Machine-learning estimates, not calculations

* monoclinic HfO2 (P21/c), B on Hf's site next to Si on Hf's site: ML-HSE06 hybrid DFT binding energy (positive if they attract) (B_Hf(+2) + Si_Hf(+1) → B_Hf–Si_Hf(+3)) 0.88 eV
* bixbyite In2O3 (Ia-3), interstitial F atom neighboring an O interstitial: estimated HSE06 hybrid DFT binding energy (positive if they attract) (F_i(0) + O_i(+1) → F_i–O_i(+1)) 0.77 eV
* monoclinic ZrO2, Sb_i migration, charge state +3: estimated HSE06 hybrid DFT migration barrier 2.32 eV
* alpha-Al2O3 (R-3c), La on Al's site next to Re on Al's site: ML-predicted HSE06 hybrid DFT binding energy (positive if they attract) (between neutral defects) 0.33 eV
* GaAs, Ti replacing Ga neighboring an interstitial O atom: ML-HSE06 hybrid DFT binding energy (positive if they attract) (Ti_Ga(0) + O_i(0) → Ti_Ga–O_i(0)) 0.3 eV
* 4H-SiC, Na replacing C neighboring Si on the C site: surrogate HSE06 hybrid DFT binding energy (positive if they attract) (Na_C(+2) + Si_C(0) → Na_C–Si_C(+2)) 1.07 eV
* ZnO, Re replacing Zn neighboring Se replacing O: surrogate HSE06 hybrid DFT (remark: shallow levels aren't counted) transition level above valence band (+2/+1) 1.94 eV
* rutile SnO2, Cu replacing Sn neighboring W replacing Sn: estimated HSE06 hybrid DFT binding energy (positive if they attract) (between neutral defects) 4.81 eV
* anatase TiO2 (I4_1/amd), Be replacing Ti neighboring In replacing Ti: ML-predicted HSE06 hybrid DFT binding energy (positive if they attract) (between neutral defects) 0.85 eV
* 2H-WSe2 (P63/mmc), Se on W's site next to W on Se's site: surrogate HSE06 hybrid DFT (remark: shallow levels aren't counted) transition level above valence band (-1/-2) 1.32 eV
* beta-Ga2O3 (C2/m), interstitial Mn atom neighboring an O interstitial: estimated HSE06 hybrid DFT (remark: shallow levels aren't counted) transition level above valence band (+1/0) 2.86 eV
* diamond cubic Si (Fd-3m), Zn on Si's site next to interstitial Na: ML-estimated HSE06 hybrid DFT binding energy (positive if they attract) (between neutral defects) 1.58 eV